Rough figures, taken from calculations and perturbed at random.

For V_Ru-mediated Mg_Ru diffusion in hcp Ru (P63/mmc), approximate r2SCAN meta-GGA gives the solute-vacancy binding energy (positive when binding is favorable) as about 0.3 eV.
Estimated solute-vacancy binding energy (positive when binding is favorable) for V_Ti-mediated Pt_Ti diffusion in hcp Ti (P63/mmc) (approximate r2SCAN meta-GGA): about 0.19 eV.
Turning to V_Ir-mediated Mn_Ir diffusion in fcc Ir (Fm-3m), the approximate r2SCAN meta-GGA solute-vacancy binding energy (positive when binding is favorable) amounts to about -0.10 eV.
The approximate r2SCAN meta-GGA data give the solute-vacancy binding energy (positive when binding is favorable) for V_Ni-mediated Ge_Ni diffusion in fcc Ni (Fm-3m) as about 0.23 eV.
The approximate r2SCAN meta-GGA value of the solute-vacancy binding energy (positive when binding is favorable) for V_Rh-mediated Sn_Rh diffusion in fcc Rh (Fm-3m) is about 0.3 eV.
The solute-vacancy binding energy (positive when binding is favorable) that approximate r2SCAN meta-GGA assigns to V_Ti-mediated Zn_Ti diffusion in hcp Ti (P63/mmc) is 0.1 eV.
For a system consisting of Ga migration by the vacancy mechanism in Cu (Fm-3m, fcc, on Cu's site, paired with a vacancy of Cu), the approximate r2SCAN meta-GGA solute-vacancy binding energy (positive when binding is favorable) is about 0.2 eV.
Note on W migration by the vacancy mechanism in Ag (Fm-3m, fcc, on Ag's site, paired with a vacancy of Ag) (remark: The lowest form has the vacancy as far from the guest as the definition allows, so they may repel, and be kept together only by the definition): solute-vacancy binding energy (positive when binding is favorable) with approximate r2SCAN meta-GGA is about 0.04 eV.
The solute-vacancy binding energy (positive when binding is favorable) that approximate r2SCAN meta-GGA assigns to vacancy-mediated vanadium diffusion on the Ta sublattice in bcc Ta (Im-3m) is about 0.2 eV.
Within approximate r2SCAN meta-GGA, the solute-vacancy binding energy (positive when binding is favorable) for V_Cu-mediated Re_Cu diffusion in fcc Cu (Fm-3m) (remark: The lowest form has the vacancy as far from the guest as the definition allows, so they may repel, and be kept together only by the definition) comes to 0.1 eV.
Q: What is the approximate r2SCAN meta-GGA solute-vacancy binding energy (positive when binding is favorable) for V_Cu-mediated In_Cu diffusion in fcc Cu (Fm-3m)? A: 0.33 eV.
